Approximate values: calculated results with some random noise added.

For the electron barrier from In0.3125Al0.6875Sb into Al0.9375Ga0.0625Sb of In0.3125Al0.6875Sb/Al0.9375Ga0.0625Sb on GaSb(001), approximate HSE06 + spin-orbit coupling yields -0.05 eV.
The approximate r2SCAN+rVV10 with HSE06 band edges number for the hole barrier from InSe into AgScSe2 of R3m InSe(0001) on P-3m1 AgScSe2(0001) is about -1.60 eV.
Modelling HfS2 on BiTeI with approximate r2SCAN+rVV10 with HSE06 band edges, one finds that the electron barrier from BiTeI into HfS2 is 0.97 eV.
If approximate HSE is used for a germanium–aluminum defect pair (Ge_Si–Al_Si) in 4H-SiC, the resulting (0/-1) charge transition level below the CBM is about 2.9 eV.
Approximate r²SCAN predicts the migration barrier in the (0 0 1) plane for Sb_i migration in hexagonal La2O3 (P-3m1, no. 164, charge state +5) to be 2.27 eV.
For reference, the approximate PBE0 (+1/-2) charge transition level above the VBM for Zr on La's site next to a vacancy of O in hexagonal La2O3 (P-3m1) is 4.92 eV.
For the (-1/-2) charge transition level below the CBM for Si on In's site next to a vacancy of In in CuAu-I ordered InGaAs2 (P-4m2, an ordered alloy), the approximate HSE value is 0.4 eV.
In approximate HSE, the binding energy (Fermi energy at mid-gap, energy released on pairing) associated with a fluorine–fluorine defect pair (F_i–F_i) in monoclinic ZrO2 (remark: F_i can rearrange into a lower defect) is about 0.08 eV.
According to approximate r²SCAN, the partitioning energy (bulk In0.5Al0.5P minus bulk In0.5Ga0.5P) for Be_Al, Be_Ga or Be_In at the In0.5Al0.5P/In0.5Ga0.5P(001) interface (1.55×10¹⁴ per cm²) equals 0.26 eV.
Entry for oxygen-vacancy-assisted migration of oxygen-site fluorine in tetragonal SrTiO3 (I4/mcm, no. 140, charge state +3) (remark: The guest and the vacancy have formal charges of one sign, so they may repel, and be kept together only by the definition): approximate r²SCAN maximum saddle-point energy of jumps in which the solute moves = 0.69 eV.
Within the approximate HSE06 + spin-orbit coupling approximation, the hole barrier from GaAs0.8125Sb0.1875 into In0.1875Ga0.8125As for the GaSb0.1875As0.8125/Ga0.8125In0.1875As heterojunction, pseudomorphic on GaAs0.8125Sb0.1875(001) takes the value 0.3 eV.
